Surrogate-model predictions for real and hypothetical materials.

compound  space group  functional  P-wave velocity V_P [km/s]
YInFe22O36  Pbca, no. 61  ML-r2SCAN+U  7.7
Hf5Ga4  C2/m, no. 12  ML-DFT-r2SCAN  4.4